Surrogate-model predictions

{"formula": "4H-SiC", "case": "B_C-Se_C complex", "xc": "ML-estimated HSE06", "remark": "shallow levels aren't counted", "transition level above valence band (0/-1) [eV]": 2.92}
{"formula": "diamond cubic Si", "sg": "Fd-3m", "case": "nearest-neighbour configuration of substitutional Au on the Si site and a single Au atom replacing Si", "xc": "ML-HSE06", "binding energy (Fermi level at the valence band's top) [eV]": 1.26}